Estimated by a model fitted to DFT

Ga1 N1, As–Hf defect pair (As_{Ga}–Hf_{Ga}) | ML-HSE06 (remark: shallow levels aren't counted) | (+1/+3) thermodynamic transition level above the valence band edge: 1.88 eV
polar orthorhombic HfO2 in Pca21, #29, Mg–P defect pair (Mg_{Hf}–P_{O}) | ML-HSE06 (remark: shallow levels aren't counted) | (+3/+5) thermodynamic transition level above the valence band edge: 1.53 eV
4H-SiC in P63mc, #186, Te–Ti defect pair (Te_{C}–Ti_{C}) | ML-estimated HSE06 (remark: shallow levels aren't counted) | (+1/+2) thermodynamic transition level above the valence band edge: 2.26 eV
alpha-Al2O3 in R-3c, #167, Mg–Mg defect pair (Mg_{Al}–Mg_{Al}) | estimated HSE06 (remark: shallow levels aren't counted) | (-2/-1) thermodynamic transition level above the valence band edge: 1.44 eV
quartz (SiO2) in P3221, #154, P–C defect pair (P_{O}–C_{i}) | ML-estimated HSE06 (remark: shallow levels aren't counted) | (-3/-1) thermodynamic transition level above the valence band edge: 6.94 eV
h-BN in P63/mmc, N on B's site next to a vacancy of N | estimated HSE06 (remark: shallow levels aren't counted) | (+1/+2) thermodynamic transition level above the valence band edge: 0.04 eV
ordered Hf0.5Zr0.5O2 in Pc, #7, In–vacancy defect pair (In_{Zr}–V_{O}), long-range-ordered alloy | ML-HSE06 (remark: shallow levels aren't counted) | (+1/+2) thermodynamic transition level above the valence band edge: 0.41 eV
beta-Ga2O3 in C2/m, Al on Ga's site next to N on O's site | estimated HSE06 (remark: shallow levels aren't counted) | (+1/+2) thermodynamic transition level above the valence band edge: 1.05 eV